Estimated by a model fitted to DFT

Compound  Space group  System  Method  Remark  Result
ceria (CeO2)  Fm-3m  interstitial Fe as a nearest neighbour of a single C interstitial  surrogate HSE06  shallow levels aren't counted  ε(+7/+6) above the valence band maximum 0.86 eV
ZrO2  -  interstitial Ge atoms in charge state -2, monoclinic  ML-predicted r2SCAN  -  rate-limiting migration barrier 1.93 eV
ZB GaAs  -  empty As lattice site next to Li at an interstitial site  surrogate HSE06  -  binding energy (positive if they attract) (v_As(-1) + Li_i(+1) + 2 e⁻ → v_As–Li_i(-2)) 0.98 eV
HfO2  Pca21  tungsten migration by the interstitial mechanism, polar orthorhombic, charge 0  estimated r2SCAN  -  activation energy for migration 2.25 eV
hexagonal La2O3  -  nearest-neighbour configuration of the Fe-on-La substitution and substitutional Cd on the La site  ML-HSE06  -  binding energy (positive if they attract) (Fermi level at the conduction band's bottom) -0.57 eV
4H-SiC  P63mc  N on Si's site next to Se on C's site  ML-estimated HSE06  shallow levels aren't counted  ε(+1/0) − E_V 2.78 eV
Al2O3  -  P_i [+3], corundum  ML-HSE06  -  migration barrier 2.88 eV
α-quartz SiO2  -  Cu atom occupying a Si site paired with Hf substituting for Si  ML-predicted HSE06  -  binding energy (positive if they attract) (Fermi level at mid-gap) 0.48 eV
litharge-type SnO  -  As on Sn's site next to F on O's site  estimated HSE06  shallow levels aren't counted  transition level above valence band (+2/0) 0.19 eV
sinoite (Si2N2O)  -  Y replacing a Si atom beside F on the O site  surrogate HSE06  shallow levels aren't counted  transition level for +1/0 relative to the VBM 0.59 eV
rutile SnO2  -  nearest-neighbour configuration of an extra H atom between lattice sites and the Cd_Sn substitutional defect  surrogate HSE06  -  binding energy (positive if they attract) (Cd_Sn(-2) + H_i(+1) → Cd_Sn–H_i(-1)) 1.33 eV
GeO2  P42/mnm  mobile interstitial Fe carrying total charge 0, rutile  ML-HSE06  -  migration barrier 0.33 eV